Machine-learning estimates, not calculations

ML-r²SCAN+rVV10 run on hexagonal Zr5Si3(10-10)/orthorhombic HfGe2(021) stack finished: work of separation = 3 J/m²
ML-r²SCAN+rVV10 run on orthorhombic Cu3Al(100)/cubic PbTe(111) stack (remark: this method failed a lab check: work of separation) finished: work of separation = 0.8 J/m²